ML-r²SCAN+rVV10 gives Zn₃Sn₄AsP₅ (P3̄m1) an atomisation energy per atom of 3.18 eV atom⁻¹. ML-r2SCAN meta-GGA gives Hg₃P₂ (R3̄) an atomisation energy per atom of 1.67 eV atom⁻¹.